Estimates, from a fitted model

Right, the ML-estimated volume per atom of Na3CuSbHBrO5 is 14.22 Å³.
Right, the ML-estimated static dielectric constant of Ba2SrSi2O7 is 12.9.
Right, the ML-estimated volume per atom of TiSb6Se9 is 25.3 Å³.
Right, the ML-estimated a-axis lattice constant of BaEuC2O6 (Pm-3m) is 7.33 ångströms.
Right, the ML-estimated volume per atom of TaLiSe2O7 is 13.39 Å³.
Right, the ML-estimated volume per atom of CuIr2O4 is 11.14 Å³.
Right, the ML-estimated refraction index of Cs2ZnS2O14H12 is 1.50.
Right, the ML-estimated band gap of Ca0.8Eu0.2HCl is 3.13 electronvolts.